Properties predicted by machine learning for materials that may not exist

According to ML-r2SCAN, Pt8MgCa3 (#187) has a lowest principal unscreened plasma frequency of 3.27 eV.
At the ML-r2SCAN level, Co4LaB4 (#86) shows an ε2 at 633 nm of 22.6.